Q: What does ML-r2SCAN with hybrid band edges give for amorphous Al0.5Si0.5O1.07N0.46 on GaN (remark: a learned potential made the glass; this method failed a lab check)?
A: The CBM of Al0.5Si0.5O1.07N0.46 relative to GaN is 2.92 eV.

Q: What does ML-r2SCAN with hybrid band edges give for an a-Nb0.9Hf0.1O2.1N0.23 gate dielectric on GaN (remark: a learned potential made the glass; this method failed a lab check)?
A: The CBM of Nb0.9Hf0.1O2.1N0.23 relative to GaN is 0.60 eV.

Task: estimate the ML-r2SCAN with hybrid band edges result for an a-Ti0.6Si0.4O2 gate dielectric on 3C-SiC (remark: a learned potential made the glass; this method failed a lab check).
Answer: CBM of Ti0.6Si0.4O2 relative to 3C-SiC 1.47 eV

Q: What does ML-r2SCAN with hybrid band edges give for an a-Sm0.9Ta0.1O1.6 gate dielectric on 3C-SiC (remark: a learned potential made the glass; this method failed a lab check; 4f levels left out)?
A: The CBM of Sm0.9Ta0.1O1.6 relative to 3C-SiC is 2.61 eV.

Q: What does ML-r2SCAN with hybrid band edges give for amorphous In2O3 on monolayer WS2 (remark: a learned potential made the glass; this method failed a lab check)?
A: The CBM of In2O3 relative to WS2 is -1.35 eV.

Q: What does ML-r2SCAN with hybrid band edges give for amorphous B0.8Al0.2O1.5 on InGaP2 (remark: a learned potential made the glass; this method failed a lab check)?
A: The CBM of B0.8Al0.2O1.5 relative to InGaP2 is 4.18 eV.

Q: What does ML-r2SCAN with hybrid band edges give for amorphous In0.8La0.2O1.5 on GaN (remark: a learned potential made the glass; this method failed a lab check)?
A: The CBM of In0.8La0.2O1.5 relative to GaN is -1.13 eV.

Q: What does ML-r2SCAN with hybrid band edges give for an a-Hf0.7N0.3O1.85 gate dielectric on Si (remark: a learned potential made the glass; this method failed a lab check)?
A: The CBM of Hf0.7N0.3O1.85 relative to Si is 1.05 eV.